Properties predicted by machine learning for known or invented materials (not calculations)

[ML-r²SCAN] dicalcium ruthenate in Fd-3m, no. 227, temperature: 300: average LTC at room temperature excluding isotope scattering, from r2SCAN Boltzmann transport calculations = 8.7 W m-1 K-1
[ML-r²SCAN] MoCr2 in Fd-3m, (211) surface: surface energy per unit area = 3.22 J/m^2
[ML-r2SCAN+rVV10] AuCrO2 in Cm, no. 8: bulk modulus B0 = 174 GPa
[ML-r²SCAN] LuAlSeS2 in R3m, no. 160, neutral selenium vacancy, Se-rich regime: formation enthalpy = 3.98 eV
[ML-GGA-PBEsol] Be8NiTe7N2 in P6_3/mmc, no. 194: electrical resistivity at 300 K = 45.3 micro-ohm cm
[ML-r2SCAN with HSE06 band edges] Pt2Sn3 on top of AlN(000-1) (remark: this method failed a lab check): n-type Schottky barrier = 3.21 eV
[ML-r²SCAN] amorphous SiO2/HfO2 with an oxide layer of 75% Ce and 25% Th (remark: a learned potential made the glass; this method failed a lab check; the HfO2 is largely crystalline): ΔVt = -0.470 V
[ML-r2SCAN with HSE06 band edges] ordered Hf0.5Zr0.5O2 in Cmmm, no. 65, nitrogen-on-oxygen substitution (remark: further charges may be stable): (0/-1) CTL above the VBM = 1.73 eV
[ML-r2SCAN+D3] a-Ge40Si5Se55 (remark: a learned potential made the glass): estimated band gap (tail states excluded) = 1.64 eV
[ML-r²SCAN] ordered Ba0.5Ca1.5N in P6_3/mmc, no. 194, (10-12) face: work function = 2.45 eV
[ML-r2SCAN+U and HSE06] FeGaF5 in I-4m2, no. 119: ε(0) = 7.6
[ML-r²SCAN] La2PtAl6Si4 in P1: intraband plasma frequency = 2.78 eV
[ML-r2SCAN+rVV10] film of orthorhombic FeP2(101) on cubic NbRuSb(110) (remark: this method failed a lab check): ideal work of separation = 3.22 J/m^2
[ML-r2SCAN+rVV10] 1L ZrS3 in contact with ZrSiTe: ideal work of separation (unrelaxed) = 0.28 J/m^2
[ML-RPBE] Co4In3Ge in R3, no. 146, (21-31) face: DFT (RPBE) adsorption energy for O* = 0.10 eV
[ML-r2SCAN+rVV10] 1L h-BN in contact with 1T-TaS2: ideal work of separation (unrelaxed) = 0.28 J/m^2
[ML-r2SCAN+U] Cu2CoMn3(PO4)6 in P1: bulk modulus B0 = 138 GPa
[ML-HSE] Na4BeAlSi4O12Cl in I-4: electronic dielectric constant = 2.22
[ML-r2SCAN+rVV10 with HSE06 band edges] Pnma YF3(101) on R-3c InBO3(10-11), fit 2: Ev(YF3) - Ev(InBO3) = -2.87 eV
[ML-r2SCAN with HSE06 band edges] Nb on top of β-Ga2O3(100) (remark: this method failed a lab check): n-type Schottky barrier = 0.23 eV
[ML-r2SCAN+rVV10] NiTe3O8 in P4_2/m, no. 84, (110) face: valence band maximum below the vacuum level = 6.07 eV
[ML-r2SCAN+rVV10] Ba3SbAs3O in Pnma, no. 62, (112) face, from the bulk band edges: valence band maximum below the vacuum level = 3.55 eV
[ML-r2SCAN on a learned potential's paths] barium metastannate in Imma, no. 74, barium vacancy diffusion, ion charge: 2, path: the easiest: migration barrier = 4.09 eV
[ML-r2SCAN+rVV10] Ag2SnSeS2 in Cc, neutral Se vacancy, Se-rich: formation enthalpy = 1.23 eV
[ML-r²SCAN] Ca2MgRhO6 in P21/c, (010) surface: valence band maximum below the vacuum level = 6.03 eV
[ML-r²SCAN] NiPd2Cu in I4/mmm: bulk modulus B0 = 182 GPa
[ML-r2SCAN with HSE06 band edges] copper indium disulfide in I-42d, no. 122, palladium-on-copper substitution, in the growth limit that most favours this defect (remark: further charges may be stable): formation energy (EF = Eg/2) = 0.84 eV
[ML-RPBE] Ba2Ni2In in Pbam, no. 55, (110) face: DFT (RPBE) adsorption energy for O* = -1.43 eV
[ML-r2SCAN+U] Ba14Sc12TiMn2O38 in R-3, no. 148: estimated bandgap = 2.51 eV
[an ML model of a dielectric-dependent hybrid+SOC] LaAlO3/LaAl0.5Sc0.5O3 on La0.5Bi0.5AlO3(001) (remark: this method failed a lab check): Ec(LaAl0.5Sc0.5O3) - Ec(LaAlO3) = 0.71 eV
[ML-r²SCAN] Gd2HfS5 in Cmcm, at 300 K: lattice thermal conductivity without isotope scattering = 4.0 W m-1 K-1
[ML-r²SCAN] Sr2Mg3Si2N6 in C2/m, no. 12, (001) face: surface energy per unit area = 1.32 J/m^2